Machine-learning estimates, not calculations

We ran ML-estimated r2SCAN+rVV10 on a Sn(100) (I4<sub>1</sub>/amd)/LaCuOS(001) (P4/nmm) junction (remark: this method failed a lab check: work of separation) and found that its work of separation is 1.34 J/m².
We ran ML-estimated r2SCAN+rVV10 on a Ba<sub>2</sub>PCl(01-12) (R-3m)/SiO<sub>2</sub>(10-10) (P3<sub>2</sub>21) junction and found that its work of separation is 1.23 J/m².
We ran ML-estimated r2SCAN+rVV10 on a Ti<sub>3</sub>O(0001) (P-31c)/LuMg(100) (Pm-3m) junction and found that its work of separation is 3.19 J/m².
When a KN<sub>3</sub>(100) (I4/mcm)/Si(111) (Fd-3m) junction is calculated with ML-estimated r2SCAN+rVV10, the work of separation is 0.82 J/m².
When a ScB<sub>2</sub>(11-20) (P6/mmm)/SiO<sub>2</sub>(10-10) (P3<sub>2</sub>21) junction is calculated with ML-estimated r2SCAN+rVV10 (remark: this method failed a lab check: work of separation), the work of separation is 3.33 J/m².
When a Ta<sub>2</sub>Ni(110) (I4/mcm)/MgI<sub>2</sub>(0001) (P-3m1) junction is calculated with ML-estimated r2SCAN+rVV10 (remark: this method failed a lab check: work of separation), the work of separation is 0.54 J/m².
When a CrB(021) (Cmcm)/MnIr(112) (P4/mmm) junction is calculated with ML-estimated r2SCAN+rVV10, the work of separation is 5.23 J/m².
We ran ML-estimated r2SCAN+rVV10 on Ir(001) on Ti2N(110) (anti-rutile structure) (remark: this method has passed no lab check, and failed one on pairs that react) and found that its work of separation is 5.18 J/m².
When C2/m Zn2V2O7(021) on R3m RbIO3(11-20) is calculated with ML-estimated r2SCAN+rVV10, the work of separation is 0.6 J/m².
When a Be(0001) (P6<sub>3</sub>/mmc)/Ta<sub>5</sub>Si<sub>3</sub>(101) (I4/mcm) junction is calculated with ML-estimated r2SCAN+rVV10, the work of separation is 3.39 J/m².
When a WC(10-10) (P-6m2)/Bi<sub>2</sub>Ir<sub>2</sub>O<sub>7</sub>(100) (Fd-3m) junction is calculated with ML-estimated r2SCAN+rVV10, the work of separation is 1.65 J/m².
We ran ML-estimated r2SCAN+rVV10 on a Fe(110) (Im-3m)/Ta<sub>2</sub>Ni(211) (I4/mcm) junction and found that its work of separation is 4.99 J/m².
When C49-type TiSi<sub>2</sub>(001) covered by Sr(001) is calculated with ML-estimated r2SCAN+rVV10 (remark: this method has passed no lab check, and failed one on pairs that react), the work of separation is 1.43 J/m².
When P6/mmm YCu5(0001) on Fm-3m BaF2(111) is calculated with ML-estimated r2SCAN+rVV10 (remark: this method failed a lab check: work of separation), the work of separation is 0.81 J/m².
When a PtIn<sub>2</sub>(110) (Fm-3m)/TiSi(210) (Pnma) junction is calculated with ML-estimated r2SCAN+rVV10, the work of separation is 1.99 J/m².
We ran ML-estimated r2SCAN+rVV10 on a LuPd(111) (Pm-3m)/VNi<sub>3</sub>(112) (I4/mmm) junction and found that its work of separation is 3.52 J/m².
When Pm-3m Ti3InN(100) on P63mc KSnAs(10-10) is calculated with ML-estimated r2SCAN+rVV10 (remark: this method failed a lab check: work of separation), the work of separation is 1.9 J/m².
We ran ML-estimated r2SCAN+rVV10 on a RhSi(100) (P2<sub>1</sub>3)/SrZnO<sub>2</sub>(101) (Pnma) junction (remark: this method failed a lab check: work of separation) and found that its work of separation is 1.34 J/m².
When a MnIr(112) (P4/mmm)/Ta<sub>3</sub>N<sub>5</sub>(001) (Cmcm) junction is calculated with ML-estimated r2SCAN+rVV10 (remark: this method failed a lab check: work of separation), the work of separation is 2.81 J/m².
We ran ML-estimated r2SCAN+rVV10 on a Sn(110) (I4<sub>1</sub>/amd)/Ta<sub>2</sub>C(0001) (P-3m1) junction and found that its work of separation is 3.28 J/m².
We ran ML-estimated r2SCAN+rVV10 on a VTc(110) (Pm-3m)/MoO<sub>2</sub>(101) (P4<sub>2</sub>/mnm) junction and found that its work of separation is 3.32 J/m².
We ran ML-estimated r2SCAN+rVV10 on a KLaTe<sub>2</sub>(0001) (R-3m)/PbTe(111) (Fm-3m) junction and found that its work of separation is 0.84 J/m².
When a V<sub>3</sub>B<sub>2</sub>(201) (P4/mbm)/LiF(100) (Fm-3m) junction is calculated with ML-estimated r2SCAN+rVV10 (remark: this method failed a lab check: work of separation), the work of separation is 0.59 J/m².
When a TiAl(001) (P4/mmm)/NdTe(100) (Fm-3m) junction is calculated with ML-estimated r2SCAN+rVV10, the work of separation is 2.26 J/m².
We ran ML-estimated r2SCAN+rVV10 on a Mo<sub>3</sub>Te<sub>4</sub>(10-11) (R-3)/NbGe<sub>2</sub>(10-11) (P6<sub>2</sub>22) junction and found that its work of separation is 1.17 J/m².
When Cmcm Hf3AlN(010) on Fd-3m PrPt2(110) is calculated with ML-estimated r2SCAN+rVV10, the work of separation is 4.23 J/m².
When an AlP(110) (F-43m)/ZrSe<sub>3</sub>(001) (P2<sub>1</sub>/m) junction is calculated with ML-estimated r2SCAN+rVV10, the work of separation is 0.37 J/m².
We ran ML-estimated r2SCAN+rVV10 on Fm-3m GdSb(100) on P4/nbm BaAl2Te4(100) (remark: this method failed a lab check: work of separation) and found that its work of separation is 0.44 J/m².
We ran ML-estimated r2SCAN+rVV10 on Fm-3m YSb(100) on Cmcm TaB(001) and found that its work of separation is 2.59 J/m².
When a W(100) (Pm-3n)/Re(10-11) (P6<sub>3</sub>/mmc) junction is calculated with ML-estimated r2SCAN+rVV10, the work of separation is 6.44 J/m².
We ran ML-estimated r2SCAN+rVV10 on a TiB(001) (Pnma)/WN(10-10) (P-6m2) junction and found that its work of separation is 3.04 J/m².
We ran ML-estimated r2SCAN+rVV10 on a RuAl(100) (Pm-3m)/SmSI(0001) (R-3m) junction (remark: this method failed a lab check: work of separation) and found that its work of separation is 1.08 J/m².